Estimates from a network trained on simulations (not first-principles results)

ML-r²SCAN+rVV10 with HSE06 band edges run on I4/mmm NbPd3(112) on Fd-3m Ge(111), fit 2 (remark: this method failed a lab check) finished: E_c − E_F at the interface = 0.66 eV